{"compound": "interface of InPSb (Sb fraction 0.4375) with In0.3125Al0.6875As0.5625Sb0.4375, (110) orientation, at the in-plane lattice constant of InAs", "method": "ML-HSE06 with spin–orbit coupling", "remark": "this method failed a lab check", "electron barrier from the first layer into the second [eV]": 0.48}
{"compound": "ErO6Sr2V", "space_group": "No. 14", "method": "ML-r2SCAN meta-GGA", "energy of formation [eV/atom]": -3.23}
{"compound": "film of fcc Au(111) on orthorhombic ZnSiN2(010)", "method": "ML-r2SCAN+rVV10 with HSE06 band edges", "remark": "this method failed a lab check", "electron barrier [eV]": 2.57}
{"compound": "Cd3Cl8Sr (100)", "space_group": "No. 221", "method": "ML-r2SCAN meta-GGA", "surface energy [J/m2]": 0.22}
{"compound": "Nb(110) in contact with C54-structured TiSi2(111)", "method": "ML-r2SCAN+rVV10", "remark": "this method failed a lab check", "work of separation [J/m²]": 3.99}
{"compound": "B5GdH8Li8O17", "space_group": "No. 8", "method": "ML-HSE06 hybrid DFT", "electronic permittivity": 2.40}
{"compound": "amorphous Te71Y19Cu10 oxide", "method": "ML-r2SCAN meta-GGA", "remark": "a learned potential made the glass", "static dielectric constant": 18.0}
{"compound": "HfIn3P2", "space_group": "No. 107", "system": "Hf–In antisite pair, charge: 0", "method": "ML-r2SCAN meta-GGA", "energy to exchange two nearby atoms [eV]": 1.80}
{"compound": "C7H11MnN5O7", "space_group": "No. 2", "method": "ML-r2SCAN+rVV10", "mean electron mass [m_e]": 6.8}
{"compound": "orthorhombic Rb2S5(001)/cubic InP(110)", "method": "ML-r2SCAN+rVV10 with HSE06 band edges", "valence offset (film less substrate) [eV]": -0.61}
{"compound": "Ca3EuO4", "space_group": "No. 123", "method": "ML-r2SCAN meta-GGA", "bulk modulus [GPa]": 114}
{"compound": "ZrB2/ZnTe(001) stack", "method": "ML-r2SCAN meta-GGA", "interface energy [J/m²]": 1.65}